Estimates for ideal, clean interfaces

MAX-phase Ti<sub>2</sub>GaN (10-10) grown on orthorhombic ScGe (111) was studied in ML-estimated r²SCAN+rVV10, where its ideal work of separation (W<sub>sep</sub>) equals 1.43 J/m².
Within ML-estimated r²SCAN+rVV10, Fd-3m ZrMo2(100) on Pm-3m ZrRu(100) is found to have an ideal work of separation (W<sub>sep</sub>) of 4.94 J/m².
Within ML-estimated r²SCAN+rVV10, P4/mmm CuAu(001) on P4/nmm PaAs2(001) is found to have an ideal work of separation (W<sub>sep</sub>) of 2.74 J/m².
Within ML-estimated r²SCAN+rVV10, CsCl-type YbIn (100) grown on cubic NaCl (100) (remark: this method failed a lab check: work of separation) is found to have an ideal work of separation (W<sub>sep</sub>) of 0.6 J/m².
tetragonal Cu<sub>2</sub>ZnSiTe<sub>4</sub> (001) grown on tetragonal AgGaSe<sub>2</sub> (101) was studied in ML-estimated r²SCAN+rVV10, where its ideal work of separation (W<sub>sep</sub>) equals 0.47 J/m².
a Ni (001) coating on ZnAl<sub>2</sub>O<sub>4</sub> (001) was studied in ML-estimated r²SCAN+rVV10 (remark: this method failed a lab check: a work of adhesion's change between two substrates), where its separation work equals 1.57 J/m².
R-3m B6As(01-12) on P63/m Ba4Ta2O9(0001) was studied in ML-estimated r²SCAN+rVV10, where its ideal work of separation (W<sub>sep</sub>) equals 0.47 J/m².
tetragonal TiAl<sub>3</sub> (001) grown on tetragonal Ba<sub>3</sub>SiO<sub>5</sub> (110) was studied in ML-estimated r²SCAN+rVV10 (remark: this method failed a lab check: work of separation), where its ideal work of separation (W<sub>sep</sub>) equals 1.68 J/m².
Within ML-estimated r²SCAN+rVV10, P63/mmc Re(10-10) on Fm-3m ThGe(100) is found to have an ideal work of separation (W<sub>sep</sub>) of 3.78 J/m².
fluorite-type PtIn<sub>2</sub> (110) grown on tetragonal WSi<sub>2</sub> (001) was studied in ML-estimated r²SCAN+rVV10, where its ideal work of separation (W<sub>sep</sub>) equals 2.34 J/m².
Within ML-estimated r²SCAN+rVV10, rhombohedral NiS (11-20) grown on cubic ScPt (110) is found to have an ideal work of separation (W<sub>sep</sub>) of 2.12 J/m².
Within ML-estimated r²SCAN+rVV10, cubic CsH (110) grown on tetragonal ZnF<sub>2</sub> (100) is found to have an ideal work of separation (W<sub>sep</sub>) of 1.31 J/m².
P63/mcm Hf5Si3(0001) on Fm-3m NdS(100) was studied in ML-estimated r²SCAN+rVV10, where its ideal work of separation (W<sub>sep</sub>) equals 1.88 J/m².
Within ML-estimated r²SCAN+rVV10, fcc Pt (110) grown on monoclinic Ni<sub>3</sub>Sn<sub>4</sub> (100) is found to have an ideal work of separation (W<sub>sep</sub>) of 4.07 J/m².
Within ML-estimated r²SCAN+rVV10, α-Ta (110) grown on TiSi<sub>2</sub> (010) [Cmcm] is found to have an ideal work of separation (W<sub>sep</sub>) of 4.71 J/m².
Within ML-estimated r²SCAN+rVV10, cubic RuSi (100) grown on SiO<sub>2</sub> (100) [I-42d] is found to have an ideal work of separation (W<sub>sep</sub>) of 2.11 J/m².
a Mg (0001) coating on ZrC (110) was studied in ML-estimated r²SCAN+rVV10 (remark: this method has passed no lab check, and failed one on pairs that react), where its separation work equals 2.72 J/m².
Within ML-estimated r²SCAN+rVV10, cubic MgAg (111) grown on tetragonal V<sub>3</sub>B<sub>2</sub> (110) is found to have an ideal work of separation (W<sub>sep</sub>) of 2.93 J/m².
Within ML-estimated r²SCAN+rVV10, a Rh (001) coating on Ta-terminated tungsten carbide-type TaN (10−12) (remark: this method has passed no lab check, and failed one on pairs that react) is found to have a separation work of 5.67 J/m².
Within ML-estimated r²SCAN+rVV10, L21 Co<sub>2</sub>MnSn (110) grown on tetragonal GeO<sub>2</sub> (110) (remark: this method failed a lab check: work of separation) is found to have an ideal work of separation (W<sub>sep</sub>) of 1.57 J/m².
Within ML-estimated r²SCAN+rVV10, P42/mnm CrO2(100) on I-42d AgInS2(101) (remark: this method failed a lab check: work of separation) is found to have an ideal work of separation (W<sub>sep</sub>) of 0.89 J/m².
I4/mmm NbGa3(101) on P212121 ZnO2H2(001) was studied in ML-estimated r²SCAN+rVV10 (remark: this method failed a lab check: work of separation), where its ideal work of separation (W<sub>sep</sub>) equals 1.35 J/m².
Within ML-estimated r²SCAN+rVV10, an In (101) coating on Sn-terminated Zr<sub>2</sub>SnC (0001) (remark: this method has passed no lab check, and failed one on pairs that react) is found to have a separation work of 1.42 J/m².
P63/mmc NiAs(10-11) on R-3m Ti8C5(01-15) was studied in ML-estimated r²SCAN+rVV10, where its ideal work of separation (W<sub>sep</sub>) equals 3.52 J/m².